Output of a DFT surrogate.

Formula	Symmetry	System	Theory	Remark	Result
Ca3BN3	P4/mmm	interstitial B, in the growth that favours it most	ML-r2SCAN with HSE06 band edges	further charges may be stable	formation energy with Fermi level in mid gap 0.74 eV
BaMo/a-Al2O3 interface	-	-	ML-r²SCAN	a learned potential made the glass	unrelaxed work of separation 2.13 J/m²
Zn0.8125Mg0.1875Te/ZnTe on GaSb(001)	-	-	ML-HSE06 + SOC	this method failed a lab check	hole barrier from the first layer into the second -0.13 eV
Nb(AsO4)F	No. 14	-	ML-r²SCAN	-	hole mass 4.9 m_e